CaNdCu8Ag2 (F-43m) was studied in ML-DFT-r2SCAN, where its resistivity times mean free path equals 15.6 ×10⁻¹⁶ Ω m².
ScPd2Nb2 (P21/m) was studied in ML-DFT-r2SCAN, where its resistivity times mean free path equals 14.6 ×10⁻¹⁶ Ω m².
SiGe₃Rh₂Au (P4₂/mcm) was studied in ML-DFT-r2SCAN, where its resistivity times mean free path equals 16.6 ×10⁻¹⁶ Ω m².
Within ML-DFT-r2SCAN, Ca₆RhGa₂ (P-62m) is found to have a resistivity times mean free path of 33.4 ×10⁻¹⁶ Ω m².
Ca₄La₆Ag (Cm) was studied in ML-DFT-r2SCAN, where its resistivity times mean free path equals 45.7 ×10⁻¹⁶ Ω m².
Within ML-DFT-r2SCAN, MnAlGe₄ (I4/mcm) is found to have a resistivity times mean free path of 27.5 ×10⁻¹⁶ Ω m².
V2IrPd2Rh (C2/m) was studied in ML-DFT-r2SCAN, where its resistivity times mean free path equals 14.7 ×10⁻¹⁶ Ω m².
Within ML-DFT-r2SCAN, Co₅Ga₇ (I4mm) is found to have a resistivity times mean free path of 30.0 ×10⁻¹⁶ Ω m².
Sr₂Co₂Ni (I4/mmm) was studied in ML-DFT-r2SCAN, where its resistivity times mean free path equals 27.3 ×10⁻¹⁶ Ω m².
Hf₆IrCu₂ (Immm) was studied in ML-DFT-r2SCAN, where its resistivity times mean free path equals 24.0 ×10⁻¹⁶ Ω m².
Mg5Nb4Zn4In4Fe2 (Amm2) was studied in ML-DFT-r2SCAN, where its resistivity times mean free path equals 37.9 ×10⁻¹⁶ Ω m².
Within ML-DFT-r2SCAN, LuSe2Mg3 (P6/mmm) is found to have a resistivity times mean free path of 25.4 ×10⁻¹⁶ Ω m².